Estimated by a model fitted to DFT

Q: What does ML-estimated HSE06 give for a vanadium interstitial defect neighboring a vanadium interstitial defect in Si-I (remark: shallow levels aren't counted)?
A: The (0/+1) level's depth below the conduction band minimum is 0.41 eV.